Output of a DFT surrogate for real and hypothetical materials.

* Mo₃Si–GaN(0001̄) interface: ML-r2SCAN with HSE06 band edges (remark: this method failed a lab check) electron barrier 0.58 eV
* In₃MgSn₃ (R3̄, #148): ML-r2SCAN plasma frequency 6.01 eV
* CuGaSeTe (Cc, #9), Ni_Cu: ML-HSE06 (remark: further charges may be stable) transition level above valence band (+1/0) 0.34 eV
* FePt5Al2 (Cmmm): ML-r2SCAN bulk modulus 229 GPa
* SnO₂-In₂O₃-Ga₂O₃ glass (19.4 mol% In₂O₃ and 19.4 mol% Ga₂O₃, balance SnO₂): ML-r2SCAN (remark: a learned potential made the glass) static dielectric constant 14.4
* AlCu₂O₂Pt₂Zr₇ (Imm2, #44), (010) face: ML-r2SCAN surface energy 1.80 J/m²
* LaC₂–CdSe(0001) interface: ML-r2SCAN interface energy -1.42 J/m²
* Se₇₃Te₁₉Ge₈ glass: ML-r2SCAN+rVV10 (remark: a learned potential made the glass) density 4.57 g/cm³
* As₆Hf₂Ni (P2₁/c, #14): ML-r2SCAN formation energy -0.61 eV per atom
* BaSnO₃(100) with a TaC(100) overlayer: ML-r2SCAN+rVV10 (remark: this method failed a lab check) work of separation 2.18 J/m²
* Ge/AlAs0.625Sb0.375 on Ge(001): ML-HSE06+SOC (remark: this method failed a lab check) hole barrier from the first layer into the second 0.56 eV
* CsNbSb (P4/nmm): ML-r2SCAN+rVV10 shear modulus 10.5 GPa
* Cu₆NbTe₈V (P4̄2m, #111), for T = 300 K: ML-r2SCAN isotopically pure lattice thermal conductivity 5.0 W/(m K)
* O₅Pt₂Se (P1̄, #2): ML-r2SCAN+rVV10 estimated band gap 0.50 eV
* C4HClN2S2 (P21/c): ML-HSE06 estimated band gap 2.25 eV
* TiO₂-MgO glass (molar ratio 58:42): ML-r2SCAN (remark: a learned potential made the glass) estimated gap with tail states 3.03 eV
* Tb3LiSnS7 (P63), Hf on Tb's site: ML-HSE06 (remark: further charges may be stable; 4f levels left out) transition level above valence band (+1/0) 2.37 eV
* ZnSiO₃(100) with an ErSb(100) overlayer: ML-r2SCAN+rVV10 (remark: this method failed a lab check) work of separation 1.39 J/m²
* Mg2AgZn2 (C2/c), (010) surface: ML-r2SCAN work function 4.03 eV
* Mg₀.₁₂₅Cd₀.₀₆₂₅Zn₀.₈₁₂₅O–MgZnO (Mg fraction 0.3125) heterointerface (substrate: CdO(101̄0)): ML-HSE06+SOC (remark: this method failed a lab check) hole barrier from the first layer into the second 0.14 eV
* Ag₂CdS₄Si (I4̄2m, #121), (001) face, from the bulk band edges: ML-r2SCAN+rVV10 ionization energy 5.23 eV
* Zr₃Ir–InGaAs₂(001) interface: ML-r2SCAN interface energy -0.58 J/m²
* CsKNpO4 (I4mm): ML-r2SCAN0 estimated band gap 4.35 eV
* SiGe (Ge fraction 0.90625)–GaAs₀.₁₂₅P₀.₆₂₅Sb₀.₂₅ heterointerface (substrate: Ge(001)): ML-HSE06+SOC (remark: this method failed a lab check) electron barrier from the first layer into the second 0.23 eV
* monolayer PbI₂ contacted by TiTe₂: ML-r2SCAN+rVV10 unrelaxed work of separation 0.20 J/m²
* In₂Ir₄Sb₃Ta₃ (P4̄3m, #215): ML-r2SCAN+rVV10 formation energy -0.49 eV per atom
* PdIn–AlGaSb₂(110) interface: ML-r2SCAN interface energy 0.48 J/m²
* FrRh₃Te₂ (P3̄m1, #164): ML-r2SCAN+rVV10 formation energy -0.31 eV per atom
* Tm2Mo3Si4 (P21/c), (100) surface: ML-r2SCAN adsorption energy of CH3 by r2SCAN 0.09 eV
* Te₇₂Ge₁₈Si₁₀ glass: ML-r2SCAN+D3 (remark: a learned potential made the glass) formation energy 0.05 eV/atom
* PtZr₂ (I4/mcm, #140), (211) face: ML-r2SCAN surface energy 1.84 J/m²
* CaMgSrTe₃ (R3m, #160): ML-r2SCAN bulk modulus 34.2 GPa